tetragonal AlGaAs2(112) [zincblende (110)]/cubic ErNiSb(110) interface by ML-r2SCAN+rVV10 (remark: this method failed a lab check) -> work of separation 1.42 J/m²